Properties predicted by machine learning for possibly hypothetical materials (not first-principles results).

We ran ML-r2SCAN+rVV10 on RbLaSe4 in P4/nbm and found that its hole density of states mass is 1.28 m_e.

When ZnCd16Sn8Hg7Se32 in Pmma is calculated with ML-r2SCAN+rVV10, the density is 6.22 g/cm³.

We ran ML-r2SCAN+rVV10 on NaAlSe2 in I4/mcm and found that its vibrational free energy (100 K) is 26.1 meV/atom.

When Lu2PbB4O10 in P21/c is calculated with ML-r2SCAN+U, the estimated least direct gap is 4.78 eV.

When LaO2Cu3 in Imm2 is calculated with ML-r²SCAN, the colour CIELAB (L*) is 61.4.

When Zn on Al's site in Ag2Al2Se3S in C2 (in the growth that favours it most) is calculated with ML-r2SCAN with HSE06 band edges (remark: further charges may be stable), the formation energy with Fermi level at valence band top (charge 0) is 1.16 eV.

We ran ML-r2SCAN + SOC on Ba3Na4ZnO6 in P-1 and found that its r2SCAN gap with the coupling is 2.93 eV.

We ran ML-r²SCAN on CaAuPd2Al4 in Amm2 and found that its interband ε2 (3 eV) is 12.1.